the amorphous Si<sub>0.9</sub>Ca<sub>0.1</sub>O<sub>1.9</sub>/SiGe<sub>3</sub> interface was studied in ML-r²SCAN with hybrid band edges (remark: a learned potential made the glass; this method failed a lab check), where its CBO (Si<sub>0.9</sub>Ca<sub>0.1</sub>O<sub>1.9</sub> relative to SiGe<sub>3</sub>) equals 3.66 eV.
Ag1 Al1 Cd2 Se4 (I-42m, no. 121) was studied in ML-r2SCAN meta-GGA, where its lattice contribution to the thermal conductivity at 300 K (directional average, single isotope per element, r2SCAN + BTE) equals 1.63 W/m·K.
Antisite As on the S sublattice in As4 Cu6 S9 (P1, no. 1) was studied in ML-r²SCAN with HSE06 band edges (remark: further charges may be stable), where its (0/1-) defect level above the top of the valence band equals 0.02 eV.
A neutral S monovacancy in Lu2 S2 Se1 (R-3m, no. 166) (μ_S at the S-rich limit) was studied in ML-r2SCAN meta-GGA, where its ΔE<sub>f</sub> equals 4.83 eV.
Within ML-r2SCAN meta-GGA, WRe3C2 (P63/mmc) is found to have a ΔE<sub>f</sub> of -0.05 eV atom⁻¹.
The (13-44) facet of N1 S13 Sc12 (R-3, no. 148) was studied in ML-r2SCAN meta-GGA, where its surface energy equals 0.68 J/m2.
Within ML-r2SCAN meta-GGA, As27 S9 Zr32 (P31m, no. 157) is found to have a ΔE<sub>f</sub> of -1.38 eV atom⁻¹.
Within ML-r²SCAN+rVV10, a film of copper dialuminide (110) on ScPt<sub>3</sub>(111) (remark: this method failed a lab check) is found to have a work of separation of 4.09 J/m2.
Within ML-r2SCAN meta-GGA, Ga2 Ni4 O3 (C2/m, no. 12) is found to have a ΔE<sub>f</sub> of -0.91 eV atom⁻¹.
Within ML-r2SCAN meta-GGA, yttrium orthoarsenate (YAsO<sub>4</sub>) (Pna2<sub>1</sub>, no. 33) is found to have a bulk modulus B of 118 GPa.
Within ML-r²SCAN+rVV10, Ag2 As1 Hg1 P1 (Cmc2<sub>1</sub>, no. 36) is found to have an orientation-averaged linear expansion coefficient α(300 K) of 13.1 10⁻⁶/K.
bilayer FeO(OH) was studied in ML-r²SCAN+rVV10 (remark: this method failed a lab check), where its work of separation equals 0.912 J/m2.
F substituting for S in gallium monosulfide (GaS) (P6<sub>3</sub>/mmc, no. 194) was studied in ML-DD-RSH-CAM (remark: further charges may be stable), where its (1+/0) defect level above the top of the valence band equals 1.53 eV.
Within ML-r²SCAN+rVV10 with HSE06 band edges, single-layer platinum ditelluride/titanium diselenide (remark: this method failed a lab check) is found to have a Schottky barrier height for electrons of 0.98 eV.
aluminum nitride (0001)A with a titanium trialuminide (101) overlayer was studied in ML-r²SCAN+rVV10 with HSE06 band edges (remark: this method failed a lab check), where its Schottky barrier height for electrons equals 2.54 eV.
Within ML-r2SCAN meta-GGA, the (1 1 0) facet of As1 B7 O12 (P2<sub>1</sub>3, no. 198) is found to have an ionisation energy of 7.83 eV.
Cl6 Ge1 Mn1 Rb2 (Fm-3m, no. 225) was studied in ML-r²SCAN+U, where its predicted band gap equals 3.01 eV.
Within ML-r²SCAN+rVV10, Bi1 Cs3 O8 Pd1 Pt1 Ti1 (R3m, no. 160) is found to have an electron band mass of 2.50 mₑ.
Within ML-r2SCAN meta-GGA, Ca1 Ga1 Ni1 Y3 (Cm, no. 8) is found to have a plasma frequency of 1.90 eV.
Zr–Zn–O glass (23.4 at.% Zr, 14.9 at.% Zn and 61.7 at.% O) was studied in ML-r2SCAN meta-GGA (remark: a learned potential made the glass), where its static dielectric constant equals 21.0.
Within ML-r2SCAN meta-GGA, the (0001) facet of Ag2 O3 Y1 (P-3m1, no. 164) is found to have a work function Φ of 5.41 eV.
CdSe/In0.6875Al0.125Ga0.1875P on InP(001) was studied in ML-HSE06 + SOC (remark: this method failed a lab check), where its valence band offset E<sub>v</sub>(CdSe) − E<sub>v</sub>(In<sub>0.6875</sub>Al<sub>0.125</sub>Ga<sub>0.1875</sub>P) equals -0.29 eV.
Within ML-r²SCAN+rVV10, the (1 0 -2) facet of H3 Li2 O3 Rb1 (P2<sub>1</sub>/m, no. 11) (from the bulk band edges) is found to have an ionisation energy of 4.72 eV.
Within ML-r2SCAN meta-GGA, the (30-1) surface of Nb12WO33 (C2) is found to have an ionisation energy of 6.68 eV.
the HfMo<sub>2</sub>/gallium arsenide (001) interface was studied in ML-r²SCAN with HSE06 band edges (remark: this method failed a lab check), where its Schottky barrier height for electrons equals 0.51 eV.
Ni1 O2 Zn1 (P1, no. 1) was studied in ML-PBEsol+U (remark: without LO-TO splitting), where its highest Γ-point phonon frequency equals 576 cm-1.
AsTeSe glass (atomic ratio As:Te:Se = 27:46:27) was studied in ML-r²SCAN with HSE06's shift (remark: a learned potential made the glass; this method failed a lab check), where its predicted Tauc bandgap E<sub>g</sub> equals 0.84 eV.
Within ML-r²SCAN+rVV10 with HSE06 band edges, a lithium iodide (100)/terbium vanadate (100) junction (remark: 4f levels left out) is found to have a valence band offset E<sub>v</sub>(LiI) − E<sub>v</sub>(TbVO<sub>4</sub>) of 2.59 eV.
F2 Ga3 O6 Sb1 (Cmmm, no. 65) was studied in ML-r2SCAN meta-GGA, where its electron band mass equals 0.29 mₑ.
As1 B1 Ca1 O5 (P2<sub>1</sub>/c, no. 14) was studied in ML-r2SCAN meta-GGA, where its optical dielectric constant equals 3.09.
The (001) surface of Cs6Y2Ti4PbO15 (P4/mmm) (from the bulk band edges) was studied in ML-HSE06 hybrid DFT, where its ionisation energy equals 3.12 eV.
Within ML-r²SCAN+rVV10, the (1 0 2) facet of As4 Be1 Mg1 Si2 (I-42m, no. 121) is found to have an ionisation energy of 5.21 eV.